Learned estimates of DFT results for possibly hypothetical materials

Task: estimate the ML-HSE06 result for substitutional Nb on the Hf site in hafnia [P21/c, #14] (remark: further charges may be stable).
Answer: transition level ε(0/1-) measured from the VBM 4.37 eV

Q: What does ML-r2SCAN give for Sr12Ga7BP16 [R-3m, #166]?
A: The K0 is 53 GPa.

Task: estimate the ML-r²SCAN+rVV10 with HSE06 band edges result for the YAg(110)/Cu2CdSnTe4(101) interface (remark: this method failed a lab check).
Answer: Schottky barrier height for electrons 0.10 eV

Q: What does ML-r²SCAN+rVV10 with HSE06 band edges give for Fddd RuGa2(001) on Pnma NdBO3(101) (remark: 4f levels left out)?
A: The valence band offset of RuGa2 with respect to NdBO3 is 3.89 eV.

Task: estimate the ML-r2SCAN result for NaTlGaAsO4 [Amm2, #38] (remark: without LO-TO splitting).
Answer: highest-frequency Γ mode without LO–TO splitting 825 1/cm

Q: What does ML-HSE06 + spin-orbit coupling give for the In0.3125Al0.6875As0.8125P0.1875/Al0.9375Ga0.0625As0.875P0.125 interface, (001) orientation, at the in-plane lattice constant of GaAs (remark: this method failed a lab check)?
A: The valence band offset of In0.3125Al0.6875As0.8125P0.1875 with respect to Al0.9375Ga0.0625As0.875P0.125 is 0.23 eV.

Task: estimate the ML-r2SCAN result for Sc2AgIn6 [C2/m, #12].
Answer: formation enthalpy -0.28 eV atom⁻¹

Q: What does ML-r²SCAN+rVV10 give for 95.8WO3–4.2B2O3 glass (mol%) (remark: a learned potential made the glass)?
A: The formation energy relative to the pure elements is -2.21 eV atom⁻¹.

Q: What does ML-r2SCAN give for KInO2 [Pmc21, #26]?
A: The electronic part of the relative permittivity (εel) is 3.44.

Q: What does ML-r2SCAN give for AlCo3PdPt3 [P63mc, #186]?
A: The shear modulus is 76 GPa.

Task: estimate the ML-r²SCAN+rVV10, without spin-orbit coupling, over all directions result for Bi2Cd2S5 [C2/m, #12].
Answer: conduction-band effective mass 0.37 m_0

Q: What does ML-r²SCAN+rVV10 give for bilayer Eu3Si4O10(OH)2 (remark: this method failed a lab check)?
A: The energy per unit area required to separate the layers is 0.402 J m⁻².

Q: What does ML-r2SCAN give for AgCrGeS4 [Cm, #8] (remark: without LO-TO splitting)?
A: The highest-frequency Γ mode without LO–TO splitting is 383 1/cm.

Q: What does ML-r2SCAN give for a-SiO2/(Pr,Ta)Ox/a-HfO2 (Pr:Ta = 50:50 in the interlayer) (remark: a learned potential made the glass; this method failed a lab check; the HfO2 is largely crystalline)?
A: The change in threshold voltage is -0.326 V.

Task: estimate the ML-r²SCAN+rVV10 result for Ba6TaNbAg2S12 [R-3].
Answer: hole effective mass mh* 1.46 m_0

Task: estimate the ML-r2SCAN result for the BaSrCu2S3 (11-20) surface [R3m, #160].
Answer: ionization potential 3.55 eV

Q: What does ML-r²SCAN+rVV10 give for Cr(100)/ZnTe(111)B, fit 2 (remark: this method failed a lab check)?
A: The work per unit area to separate the interface into two free surfaces is 1.63 J m⁻².

Q: What does ML-r²SCAN with hybrid band edges give for the amorphous Si0.8Tm0.2O1.9/GaN interface (remark: a learned potential made the glass; this method failed a lab check; 4f levels left out)?
A: The electron barrier height is 3.56 eV.

Task: estimate the ML-r²SCAN+rVV10 result for the K4Y4Zr2HgS13 (100) surface [P21/m, #11].
Answer: γ_surf 0.44 J m⁻²

Task: estimate the ML-HSE06 + spin-orbit coupling result for the GaP/GaAs interface, (001) orientation, at the in-plane lattice constant of GaP (remark: this method failed a lab check).
Answer: valence band offset of GaP with respect to GaAs -0.72 eV

Q: What does ML-r²SCAN+U give for a neutral O vacancy in Ba2CoGe2O7 [P-421m] (O-rich)?
A: The E_form is 3.68 eV.

Q: What does ML-r²SCAN+rVV10 with HSE06 band edges give for the Au(110)/SrSe(100) interface (remark: this method failed a lab check)?
A: The Schottky barrier height for electrons is 1.23 eV.

Task: estimate the ML-r2SCAN result for In9Ni3Sn4S19 [P3m1, #156].
Answer: formation enthalpy -0.62 eV atom⁻¹

Task: estimate the ML-r2SCAN result for YMnNb2B5 [P-1].
Answer: ρ(300 K) 54 μΩ cm